amorphous Si-Zr-Mg-O-N (cation ratio Si:Zr:Mg = 62:26:12, N/(N+O) = 0.25)
functional: ML-r2SCAN+rVV10
remark: a learned potential made the glass
formation energy: -2.6 eV/atom

amorphous YTiOx (Y:Ti = 87:13)
functional: ML-r2SCAN+rVV10
remark: a learned potential made the glass
formation energy: -3.8 eV/atom

amorphous Hf87Ni13 oxynitride with 46% N
functional: ML-r2SCAN+rVV10
remark: a learned potential made the glass
formation energy: -2.6 eV/atom

amorphous B47Si31Al22 oxynitride with 40% N
functional: ML-r2SCAN+rVV10
remark: a learned potential made the glass
formation energy: -2.0 eV/atom

amorphous Al–Co–Ni–Si (70 at.% Al, 13 at.% Co, 6 at.% Ni and 11 at.% Si)
functional: ML-r2SCAN meta-GGA
remark: a learned potential made the glass
formation energy: -0.1 eV/atom

amorphous Si0.36Zn0.33Sn0.31Ox
functional: ML-r2SCAN+rVV10
remark: a learned potential made the glass
formation energy: -2.2 eV/atom

amorphous Te-Ca-O-N (cation ratio Te:Ca = 86:14, N/(N+O) = 0.11)
functional: ML-r2SCAN+rVV10
remark: a learned potential made the glass
formation energy: -1.3 eV/atom

amorphous Si-Mg-O-N (cation ratio Si:Mg = 80:20, N/(N+O) = 0.43)
functional: ML-r2SCAN+rVV10
remark: a learned potential made the glass
formation energy: -2.1 eV/atom

amorphous Fe–B–C (84 at.% Fe, 8 at.% B and 8 at.% C)
functional: ML-r2SCAN meta-GGA
remark: a learned potential made the glass
formation energy: 0.1 eV/atom

amorphous La0.44Al0.34Si0.22Ox
functional: ML-r2SCAN+rVV10
remark: a learned potential made the glass
formation energy: -3.5 eV/atom

amorphous Ti0.65Y0.35Ox
functional: ML-r2SCAN+rVV10
remark: a learned potential made the glass
formation energy: -3.5 eV/atom

amorphous Zn0.71Ga0.18Mg0.11Ox
functional: ML-r2SCAN+rVV10
remark: a learned potential made the glass
formation energy: -1.8 eV/atom

amorphous Hf0.51Si0.23Lu0.2Al0.06Ox
functional: ML-r2SCAN+rVV10
remark: a learned potential made the glass
formation energy: -3.5 eV/atom

amorphous Fe–B–P (68 at.% Fe, 21 at.% B and 11 at.% P)
functional: ML-r2SCAN meta-GGA
remark: a learned potential made the glass
formation energy: -0.1 eV/atom

amorphous AlGaOx (Al:Ga = 75:25)
functional: ML-r2SCAN+rVV10
remark: a learned potential made the glass
formation energy: -2.9 eV/atom

amorphous Si74B20Ba6 oxynitride with 59% N
functional: ML-r2SCAN+rVV10
remark: a learned potential made the glass
formation energy: -1.7 eV/atom

amorphous Ni–Ta–B (52 at.% Ni, 13 at.% Ta and 35 at.% B)
functional: ML-r2SCAN meta-GGA
remark: a learned potential made the glass
formation energy: -0.2 eV/atom

amorphous Ge52Te30S18
functional: ML-r2SCAN+rVV10
remark: a learned potential made the glass
formation energy: 0.0 eV/atom

amorphous La–Si (17 at.% La and 83 at.% Si)
functional: ML-r2SCAN+rVV10
remark: a learned potential made the glass
formation energy: -0.1 eV/atom

amorphous Ti–Ni–B (52 at.% Ti, 40 at.% Ni and 8 at.% B)
functional: ML-r2SCAN meta-GGA
remark: a learned potential made the glass
formation energy: -0.3 eV/atom

amorphous B–C (38 at.% B and 62 at.% C, 2.471 g/cm3)
functional: ML-r2SCAN+rVV10
remark: a learned potential made the glass
formation energy: 0.4 eV/atom

amorphous Hf0.37Ge0.38Lu0.16Si0.09Ox
functional: ML-r2SCAN+rVV10
remark: a learned potential made the glass
formation energy: -2.9 eV/atom

amorphous Mg-B-O-N (cation ratio Mg:B = 76:24, N/(N+O) = 0.55)
functional: ML-r2SCAN+rVV10
remark: a learned potential made the glass
formation energy: -1.8 eV/atom

amorphous Si96K4 oxide
functional: ML-r2SCAN+rVV10
remark: a learned potential made the glass
formation energy: -3.0 eV/atom